Estimates, from a fitted model

# ML-estimated characteristic Debye temperature [K]; ML-estimated highest phonon frequency [cm⁻¹]
LaNi<sub>5</sub>Sb<sub>3</sub> (lanthanum nickel antimonide) (space group Cmcm, No. 63): 310, 251
I<sub>2</sub>O<sub>7</sub>: 270, 910
ZnCr<sub>6</sub>P<sub>4</sub> (zinc chromium phosphide): 510, 443
MgNi<sub>3</sub>N (magnesium nickel nitride): 340, 573
LaAl<sub>2</sub>Si<sub>2</sub> (lanthanum aluminum silicide): 380, 403
LaSr0.3Ba0.7NiO4: 360, 650
Sr<sub>8</sub>Li<sub>9</sub>Hf<sub>2</sub>Sb<sub>3</sub>O<sub>24</sub>: 450, 710
Gd5Bi3: 180, 144
Mg<sub>0.8</sub>Zn<sub>0.2</sub>GeSb<sub>2</sub>: 240, 281
As2Pt2GaSn: 240, 255
Y<sub>3</sub>Rh<sub>9</sub>Sn<sub>3</sub>Ge<sub>2</sub> (yttrium rhodium tin germanide): 340, 274
intermetallic Mg<sub>13</sub>Rh: 370, 291
W<sub>0.85</sub>Mo<sub>0.15</sub>S<sub>2</sub> (tungsten molybdenum sulfide): 270, 463
PtGe<sub>4</sub> (platinum germanide): 300, 230
Ti<sub>3</sub>Ni<sub>4</sub>Sb<sub>4</sub> (titanium nickel antimonide) (space group I-42m, No. 121): 380, 281
CdCo3C: 420, 665
AlMoP (aluminum molybdenum phosphide): 510, 456
PrSrNiO4: 400, 613
ScBiF<sub>6</sub> (scandium bismuth fluoride): 260, 582
intermetallic V<sub>0.47</sub>Nb<sub>0.53</sub> (space group Im-3m, No. 229): 300, 247
NiSiSm: 290, 337
intermetallic DyMg<sub>2</sub>Ni<sub>9</sub> (space group P6<sub>3</sub>/mmc, No. 194): 380, 330
AlGe<sub>4</sub>P<sub>12</sub>: 400, 487
FeSb: 320, 255
EuMgTiSe4: 230, 316
Ba2Cr3(AsSe)2: 240, 266
Eu0.08Sn0.92Te: 190, 68.3
La<sub>2</sub>Ge<sub>5</sub>B<sub>4</sub>: 400, 673
BaAl<sub>4</sub>Ge<sub>2</sub>Ir: 340, 388
Na<sub>2</sub>MgSe<sub>2</sub> (sodium magnesium selenide) (space group Ibam, No. 72): 250, 276
Dy2PdSi3: 370, 392
Rh<sub>2</sub>Se (rhodium selenide): 290, 281